Estimated by a model fitted to DFT

ML-HSE06 run on monoclinic HfO2, single Hf vacancy in the first coordination shell of one Na atom in an interstitial position (remark: shallow levels aren't counted) finished: -1/-3 thermodynamic level (from VBM) = 1.82 eV